Output of a DFT surrogate for possibly hypothetical materials (not calculations).

[ML-r2SCAN+rVV10] P63/mmc V2AlC(0001) on P63/mmc Hf3Al3C5(0001) (remark: this method failed a lab check): work of separation = 3.89 J/m²
[ML-r2SCAN] amorphous Hf34Si17Te49 (remark: a learned potential made the glass): static dielectric constant = 18.2
[ML-r2SCAN] tetragonal CrOI4(310) slab [I4/m]: surface energy = 0.06 J/m²
[ML-r2SCAN] cubic Pd3Ge7 [Im-3m]: mean linear thermal expansion at 300 K = 16.6 ppm/K
[ML-r2SCAN+rVV10] tetragonal Ba8P5At [I-4]: hole mass = 1.06 m_e
[ML-r2SCAN+rVV10] RuO2(110)/monolayer α-In2Se3 (tetrahedral In down) junction: unrelaxed work of separation = 0.40 J/m²
[ML-r2SCAN] trigonal ZnGeWO6(11-20) slab [P312], from the bulk band edges: ionization potential = 8.21 eV
[ML-r2SCAN] hexagonal Sc2HfSeO2(10-12) slab [P6_3/mmc]: work function = 3.20 eV
[ML-r2SCAN] monoclinic Sc2Al6P3S4O [Cm]: shear modulus = 31.2 GPa
[ML-r2SCAN+rVV10] trigonal AgPa3O8(01-13) slab [P-3m1]: ionization potential = 5.98 eV
[ML-r2SCAN] YScAg2Sn2 [P3m1], (11-20) surface: surface energy = 1.21 J/m²
[ML-r2SCAN+rVV10 with HSE06 band edges] Im-3m Mo(110) contact on P2_1/c Ca3WO6(10-1) (remark: this method failed a lab check): electron barrier = 0.49 eV